# Learned estimates of DFT results for possibly hypothetical materials

BiGeRh (Cmcm, No. 63)
functional: ML-r2SCAN+rVV10, quasi-harmonic to first order
αV/3 at room temperature (r2SCAN): 13.5 ppm/K

Ca₂Ga₂H₂O₈Si (I4̄2m, No. 121)
functional: ML-r2SCAN, with HSE06's ε∞
static εr: 7.8

zinc (I4/mmm, No. 139), copper dissolved at low concentration
functional: ML-DFT-r2SCAN
solution energy relative to the elemental solute: 0.14 eV

PdSn on F-terminated diamond(001)
functional: ML-DFT-r2SCAN
interfacial energy σ: -3.04 J/m^2

HfTe₂–ML WSSe (Se side down) interface
functional: ML-r2SCAN+rVV10
work of adhesion W_adh for rigid separation: 0.27 J/m^2

ZrPtGe(100) on AlN(101̄0), coincidence cell 2
functional: ML-r2SCAN+rVV10 with HSE06 band edges
remark: this method failed a lab check
ΦBn: 2.53 eV

Mg₅O₆Zn (C2/m, No. 12), titanium at the magnesium position
functional: ML-DD-RSH-CAM
remark: further charges may be stable
E(+/0) - E_VBM: 5.82 eV

P4/nmm LaSF(001) on R-3m Bi(0001)
functional: ML-r2SCAN+rVV10
remark: this method failed a lab check
work of separation: 0.38 J/m^2

Bi₂Cs₃Pb (Ibam, No. 72)
functional: ML-r2SCAN+rVV10
estimated band gap: 0.00 eV

B₈La₂Ru₇ (P4₂/m, No. 84), (120)-oriented surface
functional: ML-DFT-r2SCAN
electron work function: 3.95 eV

GeSe₄Sn₃Y₈ (C2/m, No. 12)
functional: ML-r2SCAN+rVV10
plasma frequency: 2.28 eV

BiCFeO₅ (P2₁/m, No. 11)
functional: ML-r2SCAN+U+rVV10
estimated band gap: 2.49 eV

In₇SbSc₁₅Te₈ (P4₂/m, No. 84), (101)-oriented surface
functional: ML-DFT-r2SCAN
electron work function: 3.66 eV

zinc gallium telluride (Pc, No. 7)
functional: ML-DFT-r2SCAN
r2SCAN high-frequency relative permittivity: 8.8

barium aluminate (P3̄1m, No. 162)
functional: ML-r2SCANh
remark: without LO-TO splitting
highest-frequency Γ mode without LO–TO splitting: 946 cm^-1

Fe(100)/AlInN₂(010) [wurtzite (10-10)] junction, coincidence cell 3
functional: ML-r2SCAN+rVV10
remark: this method failed a lab check
work of separation: 2.46 J/m^2

CuPd(110) on B-ended ScB2(11−21) (aluminium diboride structure)
functional: ML-r2SCAN+rVV10
remark: this method failed a lab check
work of separation: 3.92 J/m^2

melt-quenched amorphous Si₀.₆₁Fe₀.₃₉ (mass density 2.467 g cm⁻³)
functional: ML-r2SCAN+rVV10
remark: a learned potential made the glass
formation energy per atom (E_form): 0.11 eV atom⁻¹

LaMg₃Sb₃ (R3c, No. 161)
functional: ML-r2SCAN+rVV10
bulk modulus K: 48.5 GPa

In₂Te₆Zn₃ (C2, No. 5)
functional: ML-DFT-r2SCAN
r2SCAN high-frequency relative permittivity: 8.5

CaPd3O7 (R-3), (0001) surface
functional: ML-r2SCAN+rVV10
E_vac − E_VBM: 5.14 eV

C₃ScTi₃W (P4/mmm, No. 123), (101)-oriented surface
functional: ML-DFT-r2SCAN
ΔE_NH₃* (r2SCAN): -1.47 eV

two-layer NiBr₂ slab
functional: ML-r2SCAN+rVV10
remark: this method failed a lab check
work of separation: 0.220 J/m^2

Fe2SbZn (F-43m), (100) surface
functional: ML-RPBE
DFT (RPBE) adsorption energy for O*: 0.18 eV